Estimates from a network trained on simulations for materials that may not exist (not first-principles results):

Calculations on the ScNi2/InGaAs2(001) contact with ML-r²SCAN with HSE06 band edges (remark: this method failed a lab check) yield an electron Schottky barrier of -0.26 eV.
Calculations on the Y5Si3/3C-SiC(001) contact with ML-r²SCAN with HSE06 band edges (remark: this method failed a lab check) yield an electron Schottky barrier of 0.39 eV.
Calculations on the MgB2/c-BN(001) contact with ML-r²SCAN with HSE06 band edges (remark: this method failed a lab check) yield an electron Schottky barrier of 3.04 eV.
Calculations on ZrIr3 on O-terminated diamond(110) with ML-r²SCAN with HSE06 band edges (remark: this method failed a lab check) yield an electron Schottky barrier of 3.59 eV.